Machine-learning estimates for materials that may not exist (not first-principles results).

triclinic TmOSe (space group P-1), neutral vacant Tm site, Tm-rich regime
functional: ML-r²SCAN
formation energy: 9.49 eV

cubic RuS2(100) on top of cubic SrO(100)
functional: ML-r2SCAN+rVV10 with HSE06 band edges
valence band offset (RuS2 relative to SrO): -0.52 eV

Pt5ZnP (space group P4/mmm), (113) surface
functional: ML-PBEsol
surface energy: 1.81 J m-2

amorphous Ag39Te57Se4
functional: ML-r2SCAN+rVV10
remark: a learned potential made the glass
formation energy per atom: 0.03 eV/atom

β-Al1.5In0.25Ga0.25O3/β-(AlxGa1−x)2O3 (x = 0.625) heterostructure on a (001) β-Ga2O3 substrate
functional: an ML model of a dielectric-dependent hybrid + spin-orbit coupling
remark: this method failed a lab check
valence band offset (β-Al1.5In0.25Ga0.25O3 relative to β-Al1.25Ga0.75O3): -0.09 eV

triclinic Zr2Al7FeSe8O8 (space group P-1)
functional: ML-r²SCAN
electron effective mass: 11.0 m₀

hexagonal Ta3WN4 (space group P-6m2)
functional: ML-r²SCAN
ρ(300 K): 25.8 uOhm cm

a-Zr32W30O10H28 (ρ = 2.318 g/cm³)
functional: ML-r2SCAN+rVV10
remark: a learned potential made the glass
E: 150 GPa

triclinic Ca2YbSmF10 (space group P-1)
functional: ML-r²SCAN
electron effective mass: 48 m₀

hexagonal MoS2(0001) on top of anti-Ruddlesden–Popper Ca4Bi2O(001)
functional: ML-r2SCAN+rVV10 with HSE06 band edges
valence band offset (MoS2 relative to Ca4Bi2O): -1.44 eV

GeSn2O6 (space group P42/mnm)
functional: ML-HSE06
estimated energy gap: 2.96 eV

CaYNiSe3 (space group Cmcm), (001) surface
functional: ML-r²SCAN
surface energy: 0.51 J m-2

YSn2 (space group P6/mmm), (11-20) surface
functional: ML-r2SCAN+rVV10
surface energy: 0.74 J m-2

SrTiF6 (space group P2/c), F on Ti's site
functional: ML-DD-RSH-CAM
remark: further charges may be stable
(−/0) defect level above the top of the valence band: 4.70 eV

orthorhombic Mg3MoN4 (space group Pmn2_1)
functional: ML-r²SCAN
remark: without LO-TO splitting
highest Γ-point phonon frequency: 879 cm⁻¹

CsNiCl3 (space group P63/mmc)
functional: ML-r2SCAN+U+rVV10
estimated energy gap: 3.48 eV

tetragonal NbOF3 (space group P4_2/mnm)
functional: ML-r2SCAN+rVV10
electron effective mass: 0.97 m₀

orthorhombic K2Tl2SiO4 (space group Aem2)
functional: ML-r²SCAN
hole effective mass mh*: 1.18 m₀

triclinic LiYMo6Se8 (space group P1)
functional: ML-r2SCAN+rVV10
formation energy from the elements: -0.93 eV/atom

triclinic LaY2Sc2AuS9 (space group P-1)
functional: ML-r²SCAN
B0: 68 GPa

orthorhombic NaZnAlS3(100) surface (space group Pmn2_1)
functional: an ML model of the study of adsorption in HSE06 (starting from r2SCAN's structures)
CO adsorption energy (HSE06): -0.32 eV

BaIrGa3 (space group Cmcm), neutral Ba vacancy, Ba-rich
functional: ML-r²SCAN
formation energy: 3.23 eV

C19H19FeN (space group Pccn)
functional: ML-r²SCAN
κL (avg., isotopically pure, 300 K, r2SCAN-BTE): 1.84 W m⁻¹ K⁻¹

Ni3B–InAs(100) interface
functional: ML-r2SCAN with HSE06 band edges
remark: this method failed a lab check
electron barrier height: -0.31 eV

tetragonal Sn (space group I4/mmm), single indium impurity atom
functional: ML-r²SCAN
solution energy referenced to the solute's elemental chemical potential: 0.21 eV

L10 MnPt(110)/Th3P4-type Th3Sb4(110) stack
functional: ML-r2SCAN+rVV10 with HSE06 band edges
remark: this method failed a lab check
electron barrier height: -0.18 eV

trigonal Co5(TeO6)(TeO3)2(10-12) surface (space group P3)
functional: ML-r2SCAN+U+rVV10
surface energy: 0.70 J m-2

fcc Au(110) on cubic SrTiO3(110)
functional: ML-r2SCAN+rVV10
remark: this method failed a lab check
work of separation: 0.89 J m-2

Os(10-10) contact to GaTe monolayer
functional: ML-r2SCAN+rVV10
unrelaxed work of adhesion: 1.57 J m-2

tetragonal Ba5Pt2Bi (space group I4/mcm)
functional: ML-r²SCAN
B0: 27.0 GPa

monoclinic Sr3MnSb2O9(021) surface (space group C2/c), from the bulk band edges
functional: ML-r2SCAN+U
ionization potential: 3.52 eV

TiTaMn4 (space group F-43m), (110) surface
functional: ML-r²SCAN
WF: 4.20 eV